Machine-learning estimates, not calculations

With ML-estimated r²SCAN+rVV10, we obtain for P4/nmm LaOBr(001) on P63/mmc AgCoO2(0001) an interfacial work of separation of 0.52 J m-2. Calculations on NbAs (101) [I41md]/YSb (100) [Fm-3m] with ML-estimated r²SCAN+rVV10 yield an interfacial work of separation of 1.36 J m-2.